- Ra2BaLaPd4 (Pmm2): ML-r²SCAN predicted band gap 0.0 eV
- orthorhombic iron nickel antimonide Fe2NiSb (Pmmn): ML-r²SCAN predicted band gap 0.0 eV
- tetragonal Ba2Au3ScIn4 intermetallic (P-4m2): ML-r²SCAN predicted band gap 0.0 eV
- monoclinic BaAu11Zr intermetallic (C2/m): ML-r²SCAN predicted band gap 0.0 eV